Predictions of a model fitted to DFT for known or invented materials (not calculations)

compound & symmetry & functional & Young's modulus [GPa] \\
\hline
Co₅Fe₃V₃Ti₅Li₃Si₈ & R3m & ML-r²SCAN & 302 \\
GaSn₂Sc & P4/mmm & ML-r2SCAN+rVV10 & 54 \\
Ga4Au5 & C2/m & ML-r²SCAN & 51 \\
BaAuTe₂ & P4̄m2 & ML-r²SCAN & 36.1 \\